Calculated results with some random noise added

According to approximate HSE06, C on P's site next to a vacancy of P in zinc-blende InP (F-43m) has an E(+2/0) - E_VBM of 0.61 eV. According to approximate HSE06, Si on Hf's site in HfZrO4 (Pc) (an ordered alloy) (remark: some electrons of Si_Hf(-2) may be the host's own) has an E_CBM - E(-1/-2) of 0.51 eV. According to approximate HSE06, O-site F complexed with an O vacancy defect in A-type La2O3 has an E(+3/+2) - E_VBM of 3.62 eV. At the approximate HSE06 level, O-site F complexed with a Hf vacancy defect in HfSiO4 (I4_1/amd, #141) (remark: the host may rearrange around F_O–v_Hf(+1)) shows an E(+1/-1) - E_VBM of 1.69 eV. According to approximate HSE06, a C vacancy defect complexed with a Si vacancy defect in 4H-SiC (P6_3mc, #186) has an E(-1/-2) - E_VBM of 3 eV. According to approximate HSE06, O-site C complexed with an O vacancy defect in monoclinic HfO2 has a pair binding energy (positive = bound) for C(O)′′ + Vac(O)^{×} ⇌ (C(O)–Vac(O))′′ of 0.54 eV. According to approximate r2SCAN, migration of the Fe interstitial in CdTe (F-43m, #216) (zinc-blende, singly positive, unpaired electrons: 3) (remark: The search reached its limit of time before it had tried every likely hop, so a lower path is likelier than usual) has an E_mig for 3D diffusion of 0.59 eV. At the approximate HSE06 level, Al-site Ca complexed with Al-site Hf in wurtzite AlN shows an E(0/-1) - E_VBM of 5.29 eV. At the approximate HSE06 level, In-site Mo complexed with interstitial H in bixbyite In2O3 shows a pair binding energy (positive = bound) for Mo(In)^{•} + H(i)^{•} ⇌ (Mo(In)–H(i))^{••} of -0.15 eV. At the approximate HSE06 level, Cl on O's site next to Ga on Al's site in α-Al2O3 (R-3c) shows an E(+2/+1) - E_VBM of 0.54 eV. According to approximate HSE06, N migration by the vacancy mechanism in ZrO2 (P21/c) (monoclinic, on O's site, paired with a vacancy of O, charge -1) has a migration energy barrier along the [0 1 0] direction of 3.14 eV. At the approximate HSE06 level, K migration by the interstitial mechanism in InGaZnO4 (P2/m) (ordered crystalline, charge +1) (remark: r2SCAN's barrier changed by -0.36 eV from the smaller supercell to the larger, so it may not be converged in the cell's size; In r2SCAN a form with the displaced host atom further from the guest, or the host further rearranged, lies up to 0.2 eV below the lowest compact form) shows a migration energy barrier along the [0 1 0] direction of 1.04 eV. According to approximate r2SCAN, Mo migration by the interstitial mechanism in Si2N2O (Cmc21) (orthorhombic, charge +2, unpaired electrons: 4) has a migration energy barrier along the [0 0 1] direction of 0.66 eV. At the approximate HSE06 level, Si-site As complexed with O-site C in alpha-quartz SiO2 (P3_221, #154) (remark: As_Si–C_O(+4) may not be converged; As_Si–C_O can rearrange into a lower defect; the host may rearrange around As_Si–C_O(+4)) shows a pair binding energy (positive = bound) for As(Si)^{•} + C(O)^{••} + h⁺ ⇌ (As(Si)–C(O))^{••••} of -0.01 eV. At the approximate HSE06 level, Ga-site B complexed with Ga-site Sc in wurtzite GaN (P6_3mc, #186) shows a pair binding energy (positive = bound) for B(Ga)^{•} + Sc(Ga)^{×} ⇌ (B(Ga)–Sc(Ga))^{•} of 0.05 eV. According to approximate HSE06, Si-site Al complexed with Si-site C in beta-Si3N4 (remark: the host may rearrange around Al_Si–C_Si(+1)) has an E(+1/0) - E_VBM of 0.57 eV. At the approximate HSE06 level, Ga-site B complexed with Ga on the As site in zinc blende GaAs (F-43m, #216) (remark: B_Ga–Ga_As can rearrange into a lower defect) shows an E(0/-1) - E_VBM of -0.15 eV. At the approximate r2SCAN level, Zn migration by the interstitial mechanism in Y3Al5O12 (Ia-3d) (garnet, charge +2) shows an E_mig for 3D diffusion of 1.33 eV. At the approximate HSE06 level, As at a substitutional site complexed with B at a substitutional site in diamond cubic Si shows a pair binding energy (positive = bound) for neutral defects of 1.59 eV. According to approximate HSE06, migration of the Au interstitial in MgO (Fm-3m, #225) (rock-salt, singly negative) has an E_mig for 3D diffusion of 1.37 eV. According to approximate r2SCAN, diffusion of the Be(Zn)-Vac(Zn) complex in ZnS (F-43m, #216) (zinc-blende, doubly negative) has an E_mig for 3D diffusion of 1.72 eV. According to approximate HSE06, Ga-site Mg complexed with O-site N in monoclinic Ga2O3 has a pair binding energy (positive = bound) for Mg(Ga)′ + N(O)′ ⇌ (Mg(Ga)–N(O))′′ of -1.17 eV. According to approximate HSE06, Zr-site La in zircon (ZrSiO4) has an E(0/-1) - E_VBM of 0.33 eV. According to approximate HSE06, Ti-site Al complexed with Ti-site Nb in rutile (TiO2) (remark: sensitive to the host's soft mode) has a pair binding energy (positive = bound) for Al(Ti)^{×} + Nb(Ti)^{•} ⇌ (Al(Ti)–Nb(Ti))^{•} of -0.27 eV. At the approximate HSE06 level, Y-site Si complexed with Y-site Si in bixbyite Y2O3 shows a pair binding energy (positive = bound) for Si(Y)^{•} + Si(Y)^{••} ⇌ (Si(Y)–Si(Y))^{•••} of 0.7 eV. According to approximate HSE06, N-site C complexed with B-site Mg in hexagonal BN (remark: C_N–Mg_B(-1) has rearranged away from the named sites; C_N–Mg_B(-2) has rearranged away from the named sites) has an E(-1/-2) - E_VBM of 2.77 eV. According to approximate HSE06, a Be vacancy defect complexed with a Be vacancy defect in wurtzite BeO (P6_3mc, #186) (remark: v_Be–v_Be(+1) can rearrange into a lower defect; the host may rearrange around v_Be–v_Be(+1); v_Be–v_Be can rearrange into a lower defect) has an E(+1/0) - E_VBM of 1.17 eV. At the approximate HSE06 level, migration of the vanadium interstitial in Ge (Fd-3m, #227) (diamond-cubic, singly positive, unpaired electrons: 4) shows an E_mig for 3D diffusion of 0.19 eV. According to approximate HSE06, Ti-site Sc complexed with Ti-site Sc in tetragonal SrTiO3 (I4/mcm, #140) (remark: sensitive to the host's soft mode; the perfect host can distort, which the reference lacks) has a pair binding energy (positive = bound) for Sc(Ti)′ + Sc(Ti)′ + 2 h⁺ ⇌ (Sc(Ti)–Sc(Ti))^{×} of 0.28 eV. At the approximate HSE06 level, As-site S complexed with an As vacancy defect in CuAu-type InGaAs2 (ordered mixed crystal) shows a pair binding energy (positive = bound) for EF at the VBM of -0.06 eV. At the approximate HSE06 level, a vacancy of Se next to a vacancy of Se in zinc-blende ZnSe (F-43m) shows an E(+4/+2) - E_VBM of 0.2 eV.